Estimates, from a fitted model

Columns: ML-estimated unit-cell parameter c [Angstrom]; ML-estimated thermal conductivity [W/(m K)]; ML-estimated bulk modulus B [GPa]; ML-estimated average atomic volume [Å³]; ML-estimated formation enthalpy [eV/atom]
Tb3Sb2Au3 (space group R-3m, rhombohedral) | 12.84 10.3 90 24 -0.93
TiPtP (space group P-62m, hexagonal) | 4.121 4.84 200 14.4 -1.02
Ba(ZnN)2 (space group I4/mcm, tetragonal) | 8.23 3.41 90 15.7 -0.46
YIn7Pt2 (space group I4/mmm, tetragonal) | 16.91 29.2 80 22 -0.54
Ca2V2P9 (space group P31, trigonal) | 5.97 4.60 76 17.5 -0.70
K3SmI0.01Br5.99 (space group R-3) | 16.34 0.74 13 37 -2.10
EuB4Au4 (space group P42/n, tetragonal) | 6.20 12.9 130 14.5 -0.20
I3MnRb (space group P63/mmc, hexagonal) | 7.42 0.60 14 39 -1.19
LaAs2Ir2 (space group P4/nmm, tetragonal) | 9.25 10.1 150 18.4 -0.86
K2H2PtC4N4O (space group P61, hexagonal) | 9.09 1.28 14 16.4 -0.33
Sn0.6Pb0.4I2 (space group P-3m1) | 10.86 0.474 17 41 -0.52
CrGa3BO9 (space group P63, hexagonal) | 7.52 3.42 80 12.7 -2.12
CeBiSe2O (space group P4/nmm, tetragonal) | 13.82 0.84 72 24 -1.80
TmFeGe (space group P4/nmm, tetragonal) | 6.21 4.56 110 17.8 -0.62
TaFePt2O6 (space group R3c) | 13.19 6.6 230 11.3 -1.63
Ba3ScTl5 (space group P63/mcm, hexagonal) | 8.05 3.00 32 33 -0.46
Ru0.98Sn0.02O2 (space group P42/mnm) | 3.269 30.3 270 10.5 -1.09
Ba3ErCl3F6 (space group P63/m, hexagonal) | 6.61 1.38 54 19.7 -3.84
Cu2ZnSn0.56Si0.44Se4 (space group I-42m, tetragonal) | 11.47 2.17 65 22 -0.50
KAl(WO4)2 (space group I41/a) | 9.17 2.49 36 15.9 -2.48
Na2PtIn2 (space group P-3m1, trigonal) | 5.48 28.1 45 23 -0.40
EuAgO2 (space group R-3m) | 16.87 4.20 90 17.2 -2.19
GdY2IO4 (space group P4/mmm, tetragonal) | 11.49 2.46 80 17.8 -3.54
NbReGe (space group P-62m) | 3.468 7.9 230 15.6 -0.35